Surrogate-model predictions (not simulated directly):

A neutral C vacancy in Ca2C (I4/mmm, #139) (C-rich chemical potentials) was studied in ML-r2SCAN+rVV10, where its unrelaxed E_form equals 2.07 eV.
Within ML-r2SCAN+rVV10 and r2SCAN, LaP5 (P2_1/m, #11) is found to have a Fröhlich coupling constant α for electrons of 0.38.